ML-r2SCAN+U predicts that Ba2 Bi1 Nb1 O6 (R-3) (at 300 K) has an isotopically pure lattice thermal conductivity of 1.29 W/(m K).